Surrogate-model predictions

With surrogate r²SCAN+rVV10, we obtain for the bcc Na (100)/tetragonal InGaAs2 (100) [zincblende (110)] interface (remark: this method failed a lab check: work of separation) an interface separation energy of 0.87 J m⁻². With surrogate r²SCAN+rVV10, we obtain for the trigonal Li2CeP2 (0001)/orthorhombic LaOS (110) interface an interface separation energy of 0.92 J m⁻². Calculations on the cubic YbHg (110)/orthorhombic CaAg (001) interface with surrogate r²SCAN+rVV10 yield an interface separation energy of 1.54 J m⁻². Calculations on the hexagonal Ni3N (10-11)/cubic RbGeI3 (100) interface with surrogate r²SCAN+rVV10 (remark: this method failed a lab check: work of separation) yield an interface separation energy of 1.6 J m⁻². With surrogate r²SCAN+rVV10, we obtain for the fcc Ni (110)/orthorhombic BiTi8O7 (010) interface an interface separation energy of 3.23 J m⁻². With surrogate r²SCAN+rVV10, we obtain for the L12 VRh3 (100)/cubic ZrN (100) interface an interface separation energy of 3.26 J m⁻². With surrogate r²SCAN+rVV10, we obtain for I4/mcm Ta2B(101) on C2/m Pt3Si(10-1) an interface separation energy of 5.49 J m⁻². Calculations on the rock-salt ThP (100)/PbFCl-type BaHCl (001) interface with surrogate r²SCAN+rVV10 (remark: this method failed a lab check: work of separation) yield an interface separation energy of 0.36 J m⁻². Calculations on the cubic ZrIr3 (100)/cubic Si (110) interface with surrogate r²SCAN+rVV10 (remark: this method failed a lab check: work of separation) yield an interface separation energy of 5.87 J m⁻². Calculations on Fm-3m ErAs(100) on Pnnm CuSe2(101) with surrogate r²SCAN+rVV10 yield an interface separation energy of 0.88 J m⁻². With surrogate r²SCAN+rVV10, we obtain for the MAX-phase Zr2InN (10-10)/tetragonal TaAs (001) interface an interface separation energy of 2.14 J m⁻². Calculations on the tetragonal Zr3Te (100)/cubic AlAs (100) interface with surrogate r²SCAN+rVV10 (remark: this method failed a lab check: work of separation) yield an interface separation energy of 2.75 J m⁻².